| formula | symmetry | theory | result |
|---|---|---|---|
| Pt11InGe24 | P2/m | ML-r2SCAN | estimated energy band gap 0.00 eV |
| NaCaCuCl4(110) surface | P4122 | ML-r2SCAN | surface energy σ 0.25 J/m² |